| Crystal | Space group | System | Functional | Remark | Result |
|---|---|---|---|---|---|
| gallium(III) nitride | P6_3mc | gold dopant on a gallium site (Au_Ga) | ML-HSE06 | further charges may be stable | transition level above valence band (+1/0) 0.85 eV |
| 1L platinum ditelluride on a Ti2CCl2 electrode | - | - | ML-r2SCAN+rVV10 with HSE06 band edges | this method failed a lab check | electron barrier 0.76 eV |